Values estimated by a neural network for materials that may not exist (not first-principles results)

ML-DFT (r2SCAN) gives Au3Nb on amorphous SiO2 (remark: a learned potential made the glass) a work of adhesion Wad for rigid separation of 0.07 J/m2.

ML-r²SCAN+rVV10 gives TaB(010) on top of Ag2ZnSiS4(010) (remark: this method failed a lab check) a work of interfacial separation of 2.65 J/m2.

ML-GW (G₀W₀@r²SCAN) predicts that SrBe(AsO4)F in Cc has an estimated band gap of 8.11 eV.

ML-hybrid DFT (HSE06) gives the (001) face of monoclinic LiNpCl6 in C2/m (from the bulk band edges) an ionization potential (IP) of 8.49 eV.

ML-DFT (r2SCAN) gives the (010) face of monoclinic Mg3La2GeS4 in Cm an ionization potential (IP) of 3.99 eV.

ML-r²SCAN with HSE06 band edges predicts that ZrOs2 on AlGaN2(000-1) (remark: this method failed a lab check) has an Ec − EF at the interface of 1.43 eV.

ML-DFT (r2SCAN) gives CaMgNi3P2Pt7 in R3 a heat of formation of -0.60 eV per atom.

ML-r²SCAN+rVV10 gives amorphous Hf0.59La0.29Si0.12O0.85N0.67 (remark: a learned potential made the glass) a mass density ρm of 8.00 g cm⁻³.